compound & theory & remark & result \\
\hline
Ba0.5Sr0.5TiO3/Sr0.5Ca0.5Sn0.25Ti0.75O3 on YInO3(001) & an ML model of a dielectric-dependent hybrid with spin–orbit coupling & this method failed a lab check & band offset CBM(Sr$_{0.5}$Ca$_{0.5}$Sn$_{0.25}$Ti$_{0.75}$O$_{3}$) − CBM(Ba$_{0.5}$Sr$_{0.5}$TiO$_{3}$) 0.20 eV \\
BaZrO$_{3}$/KNbO$_{3}$ heterostructure (substrate: BaTiO$_{3}$(001)) & an ML model of a dielectric-dependent hybrid with spin–orbit coupling & this method failed a lab check & band offset CBM(KNbO$_{3}$) − CBM(BaZrO$_{3}$) -2.01 eV \\
LaGa0.75Sc0.25O3/BiInO3 on SrTiO3(001) & an ML model of a dielectric-dependent hybrid with spin–orbit coupling & this method failed a lab check & band offset CBM(BiInO$_{3}$) − CBM(LaGa$_{0.75}$Sc$_{0.25}$O$_{3}$) -2.01 eV \\
β-(Sc$_{0.125}$Ga$_{0.875}$)$_{2}$O$_{3}$/β-Al$_{1.25}$In$_{0.25}$Ga$_{0.5}$O$_{3}$ heterostructure (substrate: β-Ga$_{2}$O$_{3}$(010)) & an ML model of a dielectric-dependent hybrid with spin–orbit coupling & this method failed a lab check & band offset CBM(β-Al$_{1.25}$In$_{0.25}$Ga$_{0.5}$O$_{3}$) − CBM(β-Sc$_{0.25}$Ga$_{1.75}$O$_{3}$) 0.47 eV \\